MnSbF4 (I4_1/amd) by ML-r2SCAN+U and HSE06 => static εr 31.3
LaNbO4 (Pnc2), Nb interstitial, in the growth that favours it most by ML-r2SCAN with HSE06 band edges (remark: further charges may be stable) => defect formation enthalpy with the Fermi energy at midgap -0.95 eV
NaLi3In16I20 (Cmce) by ML-r2SCAN+rVV10 => bulk elastic modulus 15.8 GPa
La2O2S (P63/mmc), neutral S vacancy, S-rich by ML-DFT (r2SCAN) => energy of formation 5.30 eV
Sc3Al12Ga14Co3 (R-3c) by ML-DFT (r2SCAN) => ρ(300 K) 45.2 μΩ cm
Cu3AlO6 (R-3m) by ML-DFT (r2SCAN) => shear modulus μ 78 GPa
InAlP (In content 56.25%)/GaPSb (Sb content 12.5%) heterostructure, (110) orientation, at the in-plane lattice constant of AlAs0.625P0.375 by ML-HSE06 + SOC (remark: this method failed a lab check) => valence band offset Ev(In0.5625Al0.4375P) − Ev(GaP0.875Sb0.125) -0.49 eV
SrCaS2 (R-3m) by ML-hybrid DFT (HSE06) => clamped-ion dielectric permittivity ε(∞) 4.33
Ag2ZnIn (Fm-3m), (331) slab by ML-r2SCAN+rVV10 => surface energy per unit area 0.94 J/m²
In0.6875Al0.3125As0.75Sb0.25/GaAs0.875Sb0.125 on GaSb(001) by ML-HSE06 + SOC (remark: this method failed a lab check) => conduction band offset Ec(GaAs0.875Sb0.125) − Ec(In0.6875Al0.3125As0.75Sb0.25) -0.27 eV
ZrNiZn5 (P4/mmm) by ML-DFT (PBEsol) => ρ(300 K) 16.5 μΩ cm
cubic Ca3SnO(110) on top of cubic rubidium hexachloroplumbate (111) by ML-r2SCAN+rVV10 with HSE06 band edges => valence band offset Ev(Ca3SnO) − Ev(Rb2PbCl6) 2.70 eV
Sc3GaS6 (R3), Ga-on-S antisite by ML-hybrid DFT (HSE06) (remark: further charges may be stable) => charge-state transition level (+1/0) referenced to the VBM 2.13 eV
DyOCl (P21/c), at 300 K by ML-DFT (r2SCAN) => monoisotopic lattice thermal conductivity 4.6 W m-1 K-1
Hf0.65Al0.35OxNy glass (N/(N+O) = 0.49) by ML-r2SCAN+rVV10 (remark: a learned potential made the glass) => formation energy E_f -2.55 eV atom⁻¹
largely disordered LuZr–amorphous hafnium oxide interface by ML-DFT (r2SCAN) (remark: a learned potential made the glass; this method failed a lab check) => EWF 3.41 eV